These calculated values have been blurred a little, so none is exact

TiO2 (P42/mnm), migration of interstitial B, rutile, charge +3
functional: approximate HSE06
migration barrier (along [0 0 1]): 0.68 eV